Surrogate-model predictions

According to ML-predicted r2SCAN+rVV10, hexagonal Tc(10-11) on face-centered cubic Ag(110) has a work of separation of 2.97 J/m2.

At the ML-predicted r2SCAN+rVV10 level, zircon-type ZrSiO4(100) on trigonal Nd2O2S(0001) shows a work of separation of 1.37 J/m2.

According to ML-predicted r2SCAN+rVV10, C15 YRh2(100) on orthorhombic Ir2Si(001) has a work of separation of 3.62 J/m2.

According to ML-predicted r2SCAN+rVV10, P4/mmm TiAl(001) on I-42d CuAlSe2(103) (remark: this method failed a lab check: work of separation) has a work of separation of 2.84 J/m2.

At the ML-predicted r2SCAN+rVV10 level, cubic Rb3AuO(110) on tetragonal BaO2(001) shows a work of separation of 0.51 J/m2.

At the ML-predicted r2SCAN+rVV10 level, orthorhombic ScAlN2(110) [wurtzite (10-10)] on cubic RbGeI3(110) shows a work of separation of 1.15 J/m2.

At the ML-predicted r2SCAN+rVV10 level, cubic ZrRu(110) on monoclinic LaTaO4(001) (remark: this method failed a lab check: work of separation) shows a work of separation of 1.63 J/m2.

At the ML-predicted r2SCAN+rVV10 level, hexagonal Ti(0001) on cubic ScB12(110) shows a work of separation of 5.97 J/m2.

According to ML-predicted r2SCAN+rVV10, Fm-3m HfO2(110) on C2/m BaBiO3(111) has a work of separation of 2.1 J/m2.

At the ML-predicted r2SCAN+rVV10 level, Fm-3m ThGe(100) on Pa-3 PdAs2(100) shows a work of separation of 2.04 J/m2.

According to ML-predicted r2SCAN+rVV10, trigonal CaI2(0001) on orthorhombic ZrGeTe4(010) has a work of separation of 0.15 J/m2.

According to ML-predicted r2SCAN+rVV10, I4/mmm ZrAl3(001) on Im-3m Fe(110) has a work of separation of 3.87 J/m2.